Surrogate-model predictions

{"formula": "wurtzite BeO", "case": "complex of arsenic at a beryllium site and a copper atom at an interstitial site", "xc": "ML-HSE06", "complex binding energy with E_F at mid-gap [eV]": -0.37}
{"formula": "baddeleyite-type HfO2", "case": "B on the Hf site paired with substitutional S on the O sublattice", "xc": "ML-estimated HSE06", "fixed-charge binding energy (q = +3) [eV]": 4.79}
{"formula": "α-quartz GeO2", "sg": "P3121", "case": "Zn on Ge's site next to interstitial F", "xc": "ML-HSE06", "binding energy of the neutral pair [eV]": 1.01}
{"formula": "zincite (ZnO)", "case": "substitutional Be on the Zn site directly beside the Sn-on-Zn substitution", "xc": "estimated HSE06", "binding energy of the complex formed via Be_Zn(0) + Sn_Zn(+2) → Be_Zn–Sn_Zn(+2) [eV]": 0.18}
{"formula": "zinc-blende InP", "sg": "F-43m", "case": "S on P's site next to Si on P's site", "xc": "ML-estimated HSE06", "neutral-state association energy [eV]": 1.61}
{"formula": "3C-GaP", "case": "F on the P sublattice immediately neighbouring the H interstitial", "xc": "ML-HSE06", "binding energy (positive if they attract) (F_P(0) + H_i(-1) → F_P–H_i(-1)) [eV]": 1.43}
{"formula": "sapphire (Al2O3)", "case": "complex of a Ga_Al substitution and a Sb_Al substitution", "xc": "ML-predicted HSE06", "complex binding energy with E_F at the conduction band's bottom [eV]": -0.44}
{"formula": "bixbyite In2O3", "sg": "Ia-3", "case": "Se_O-Si_In pair", "xc": "estimated HSE06", "pair binding energy (Se_O(+2) + Si_In(+1) → Se_O–Si_In(+3)) [eV]": 0.46}
{"formula": "beta-Ga2O3", "sg": "C2/m", "case": "complex of Ge substituting for Ga and interstitial Ga", "xc": "estimated HSE06", "binding energy when E_F lies at the conduction band's bottom [eV]": 0.22}
{"formula": "wurtzite GaN", "case": "Ta_Ga substitutional defect next to N at an interstitial site", "xc": "ML-predicted HSE06", "pair binding energy (Ta_Ga(+2) + N_i(+1) → Ta_Ga–N_i(+3)) [eV]": -1.05}
{"formula": "orthorhombic Si2N2O", "case": "nearest-neighbor pair of a K atom at an interstitial site and an extra, interstitial Co atom", "xc": "ML-HSE06", "binding energy (positive if they attract) (Fermi level at the conduction band's bottom) [eV]": -0.04}
{"formula": "diamond cubic Si", "sg": "Fd-3m", "case": "Li at an interstitial site adjacent to interstitial N", "xc": "surrogate HSE06", "binding energy with pair and constituents neutral [eV]": 1.66}